Estimates, from a fitted model

The room-temperature ML-estimated linear coefficient of thermal expansion of SrMn$_2$V$_6$O$_{12}$ comes to 5.3 ppm/K. The ML-estimated coefficient of linear thermal expansion associated with Mg$_3$(BiS$_3$)$_2$ is 7.3 ×10⁻⁶ K⁻¹.